formula & symmetry & functional & remark & result \\
\hline
rhombohedral Fe$_{2}$Cu$_{6}$Ni$_{25}$Ge$_{3}$Pt$_{4}$ & R3m & ML-r2SCAN meta-GGA & - & smallest principal plasma frequency 3.20 eV \\
orthorhombic potassium gadolinium molybdate & Pbcn & ML-r2SCAN shifted to the HSE06 gap & - & ideal solar conversion efficiency of a 0.5 micron thick PV cell without phonon-assisted absorption 0.0 % \\
hexagonal ThRhGa & P$\bar{6}$2m & ML-r2SCAN meta-GGA & - & smallest principal plasma frequency 2.88 eV \\
tetragonal Ag$_{5}$SnP(100) & P4/mmm & ML-r2SCAN meta-GGA & - & scalar surface stress ½ Tr f (positive if tensile) 0.81 N/m \\
orthorhombic Y$_{3}$Ag$_{9}$Zn$_{2}$ & Immm & ML-r2SCAN meta-GGA & - & lowest plasmon energy ħω_pl 9.8 eV \\
lomonosovite (Na$_{5}$Ti$_{2}$Si$_{2}$O$_{9}$(PO$_{4}$)) & - & ML-r2SCAN meta-GGA & - & T$_{Debye}$ 603 K \\
tetragonal Pd$_{3}$Mg & I4/mcm & ML-r2SCAN meta-GGA & - & real part ε$_{1}$ of the complex permittivity for 633 nm light -6.3 \\
tetragonal Sr$_{6}$Ca$_{5}$Al$_{3}$Ag$_{4}$Pd$_{7}$ & P4/mmm & ML-r2SCAN meta-GGA & - & elastic tensor component C$_{11}$ 71 GPa \\
monoclinic Ca$_{3}$Au$_{4}$Si$_{2}$ & C2/m & ML-r2SCAN meta-GGA & - & visible transmittance T$_{vis}$ at a film thickness of 10 nm 32.5 % \\
orthorhombic TiRuGa & Cmcm & ML-r2SCAN meta-GGA & probably metallic, and in good metals electrons carry most of the heat & minimum lattice thermal conductivity κ$_{min}$ 1.14 W/m-K \\
tetragonal V$_{2}$MgZn & P4/mmm & ML-r2SCAN meta-GGA & - & ω$_{p}$,max 3.24 eV \\
monoclinic RuS$_{4}$I & C2/c & ML-r2SCAN+rVV10 & - & imaginary part of the interband dielectric function at 1.5 eV 3.34 \\
YNbO$_{4}$(010) on top of Y$_{3}$TaO$_{7}$(010) & - & ML-r2SCAN+rVV10 with HSE06 band edges & - & conduction band offset of YNbO$_{4}$ with respect to Y$_{3}$TaO$_{7}$ -1.28 eV \\
tetragonal CdTaAl$_{6}$ & P4/mmm & ML-r2SCAN meta-GGA & - & smallest principal plasma frequency 3.78 eV \\
AuI(001) on Sr$_{2}$GeSe$_{4}$(010) & - & ML-r2SCAN+rVV10 & - & interface dipole potential step ΔV 0.08 eV \\
hexagonal Bi$_{3}$OGe$_{3}$ & P6$_{3}$/m & ML-r2SCAN+rVV10 & - & DOS(E$_{F}$) (with SOC) 0.234 per eV per atom \\